Cr₂SiO₄ (Fddd), Cr–Si exchange defect, charge: 0 by ML-r2SCAN+U -> site-exchange energy for two neighboring atoms 4.3 eV
MnFe₃B₄ (Pm), Fe–Mn exchange defect, charge: 0 by ML-DFT (r2SCAN) -> site-exchange energy for two neighboring atoms -0.1 eV
ordered HfGe₀.₂₅Si₀.₇₅ (P2₁/m), Ge–Si exchange defect, charge: 0 by ML-DFT (r2SCAN) -> site-exchange energy for two neighboring atoms 0.0 eV
Zn₂InAlS₅ (P3m1), In–Al exchange defect, charge: 0 by ML-r2SCAN+rVV10 -> site-exchange energy for two neighboring atoms -0.3 eV
LiCo(SCN)₄ (P2/m), Li–Co exchange defect, charge: 0 by ML-DFT (r2SCAN) -> site-exchange energy for two neighboring atoms 0.7 eV
BiAsS₃ (R3m), Bi–As exchange defect, charge: 0 by ML-r2SCAN+rVV10 -> site-exchange energy for two neighboring atoms -0.2 eV
N2MnGa (Fm-3m), N and Mn on each other's sites, charge: 0 by ML-DFT (r2SCAN) -> site-exchange energy for two neighboring atoms 5.9 eV
Ce₃HfMnAl₃ (Fd3̄m), Mn–Hf exchange defect, charge: 0 by ML-DFT (r2SCAN) -> site-exchange energy for two neighboring atoms 0.7 eV
AgW₆Te₆ (C2/m), Te–W exchange defect, charge: 0 by ML-DFT (r2SCAN) -> site-exchange energy for two neighboring atoms 4.4 eV
Pt₃Zn₇ (Im3̄m), Zn–Pt exchange defect, charge: 0 by ML-DFT (r2SCAN) -> site-exchange energy for two neighboring atoms 1.1 eV
GdScO3 (Pnma), Gd and Sc on each other's sites, charge: 0 by ML-DFT (r2SCAN) -> site-exchange energy for two neighboring atoms 1.7 eV
Hf12ZrP7 (R-3), Hf and Zr on each other's sites, charge: 0 by ML-DFT (r2SCAN) -> site-exchange energy for two neighboring atoms 0.1 eV
ZrRuSi (Pnma), Ru–Si exchange defect, charge: 0 by ML-DFT (r2SCAN) -> site-exchange energy for two neighboring atoms 2.8 eV
HfMgZn₄Ag₂TeS₇ (P1̄), Ag–Zn exchange defect, charge: 0 by ML-DFT (r2SCAN) -> site-exchange energy for two neighboring atoms 0.2 eV
Sr₃PtIn (C2/m), In–Pt exchange defect, charge: 0 by ML-DFT (r2SCAN) -> site-exchange energy for two neighboring atoms 0.9 eV
LaSiBO5 (P31), B and Si on each other's sites, charge: 0 by ML-DFT (r2SCAN) -> site-exchange energy for two neighboring atoms 1.4 eV
V₆Co₂Ag₃O₂₂ (C2/c), V–Ag exchange defect, charge: 0 by ML-r2SCAN+U -> site-exchange energy for two neighboring atoms 1.7 eV
CaHfO₃ (Pnma), Hf–Ca exchange defect, charge: 0 by ML-DFT (r2SCAN) -> site-exchange energy for two neighboring atoms 2.3 eV
NaMgF₃ (R3̄), Na–Mg exchange defect, charge: 0 by ML-DFT (r2SCAN) -> site-exchange energy for two neighboring atoms 1.2 eV
ordered Ga₀.₇₅Al₀.₂₅P (Ima2), Al–Ga exchange defect, charge: 0 by ML-r2SCAN+rVV10 -> site-exchange energy for two neighboring atoms 0.0 eV
Ni₂MnIn (I4mm), Ni–Mn exchange defect, charge: 0 by ML-DFT (r2SCAN) -> site-exchange energy for two neighboring atoms 0.4 eV
Sc₃InC (Pm3̄m), In–Sc exchange defect, charge: 0 by ML-DFT (r2SCAN) -> site-exchange energy for two neighboring atoms 6.0 eV
Sr9Zr2Si4O21 (Ima2), Sr and Si on each other's sites, charge: 0 by ML-DFT (r2SCAN) -> site-exchange energy for two neighboring atoms 5.0 eV
Li3CaMnN3 (R-3), N and Li on each other's sites, charge: 0 by ML-DFT (r2SCAN) -> site-exchange energy for two neighboring atoms 4.8 eV